These calculated values have been blurred a little, so none is exact.

In approximate r²SCAN, the relative energy when substituting for Si in the first Si atomic layer (main interface site = 0) associated with Bi incorporated on Ge or Si sites at the boundary between the Si0.5Ge0.5 layer and the underlying Si(111) (1.95×10¹⁴ cm⁻²) (remark: the alloy is an ordered stand-in) is about 0.00 eV.
Within the approximate r²SCAN approximation, the minimum segregation energy for Zr-doped Rh at 550 K takes the value -0.60 eV.
Turning to Ca on Zr's site next to Si on Zr's site in monoclinic ZrO2 (P21/c) (remark: the host may rearrange around Ca_Zr–Si_Zr(0); the host may rearrange around Ca_Zr(0)), the approximate HSE E_bind (Fermi level at the host's own trapped hole's level, energy released on pairing) amounts to about 0.66 eV.
The approximate r²SCAN (Ansatz, on VASP's structure) data give the electron injection barrier shift for As for Si in plane 4 (site 4, with 4 Si as neighbours) at a contact of amorphous Ti0.50Si0.50 on Si, sample 14 as about -0.56 eV.
Within approximate HSE, the Em in the (0 0 1) plane for Pt_i migration in tetragonal tin monoxide (#129, q = 0) comes to 0.4 eV.
